Approximate values from a learned model for known or invented materials (not first-principles results).

amorphous SiO₂/HfO₂ stack with an oxide layer whose cations are 75% dysprosium and 25% bismuth; ML-r2SCAN (remark: a learned potential made the glass; this method failed a lab check; the HfO2 is largely crystalline); threshold voltage shift: -0.522 V
Pb₂GeO₄ [No. 62]; ML-r2SCAN0 (remark: without LO-TO splitting); top zone-centre optical mode: 814 cm-1
Cs₄BiSb₃ [No. 2]; ML-r2SCAN; bulk elastic modulus: 11.0 GPa
Tl(0001)/ML arsenene junction; ML-r2SCAN+rVV10; unrelaxed separation energy per unit area: 0.48 J/m²
glassy zirconium hafnium oxynitride (Zr₀.₈₂Hf₀.₁₈O₁.₀₈₅N₀.₆₁); ML-r2SCAN+rVV10 (remark: a learned potential made the glass); mass density ρm: 6.38 g/cc
non-crystalline Fe–Co–Nb–Zr (44 at.% Fe, 27 at.% Co, 17 at.% Nb and 12 at.% Zr); ML-r2SCAN (remark: a learned potential made the glass; the modulus is about 15% above a fully relaxed glass's); Young's modulus: 129 GPa
glassy aluminum hafnium zirconium oxynitride (Al₀.₃₇Hf₀.₃₅Zr₀.₂₈O₀.₇₂₆N₀.₇₂₆); ML-r2SCAN+rVV10 (remark: a learned potential made the glass); mass density ρm: 6.56 g/cc
CoFeSnF₆ [No. 146]; ML-HSE06; estimated band gap Eg: 3.77 eV
amorphous Si75Y14Ni11 oxide; ML-r2SCAN+rVV10 (remark: a learned potential made the glass); Young's modulus: 71 GPa
NaLi₂PSe₄ [No. 12]; ML-r2SCAN; isotopically pure average lattice thermal conductivity at 300 K (r2SCAN, BTE): 0.79 W/m·K
Ni3PtSi4 [Pm]; ML-r2SCAN; bulk resistivity at room temperature: 16.2 micro-ohm cm
HfPd₃ deposited on AlN(101̄0); ML-r2SCAN; interfacial energy: 2.23 J/m²
Al0.9375Ga0.0625P/Al0.3125Ga0.6875As0.875P0.125 on GaAs(001); ML-HSE06 with spin–orbit coupling (remark: this method failed a lab check); VBO (first layer − the second layer): -0.66 eV
SrZnSiB₂O₇ [No. 166], (101̄4) surface; ML-r2SCAN; ionisation energy: 6.25 eV
monolayer PdSe2 on Os(0001); ML-r2SCAN+rVV10; unrelaxed separation energy per unit area: 3.63 J/m²
Ca₄OF₆ [No. 137]; ML-r2SCAN; shear modulus μ: 40.1 GPa
glassy lanthanum silicon titanium oxynitride (La₀.₆₆Si₀.₂₇Ti₀.₀₇O₁.₂₇₈N₀.₂₆₂); an ML model of a learned potential; ρ_mass: 5.35 g/cc
InP/AlAs0.375Sb0.625 on GaAs(001); ML-HSE06 with spin–orbit coupling (remark: this method failed a lab check); VBO (first layer − the second layer): -0.71 eV
Sr₄Zn₃Bi [No. 139], (314) surface; ML-r2SCAN; work function Φ: 2.73 eV
Y₂Zn₄Cu₃Ni₁₈ [No. 194]; ML-r2SCAN; ħω_p: 3.05 eV
C49 ZrSi₂(010)/orthorhombic MgB₄(100) interface; ML-r2SCAN+rVV10 with HSE06 band edges (remark: this method failed a lab check); φBn: 0.96 eV
Ti₃Rh₂Cd₃ [No. 189]; ML-r2SCAN; enthalpy of formation: -0.42 eV/atom
YGa₃(BO₃)₄ [No. 155]; ML-r2SCAN (remark: without LO-TO splitting); top zone-centre optical mode: 1325 cm-1
Sc2HfN2 [Immm], Sc and Hf on each other's sites, charge: 0; ML-r2SCAN; formation energy of a close antisite pair: 0.06 eV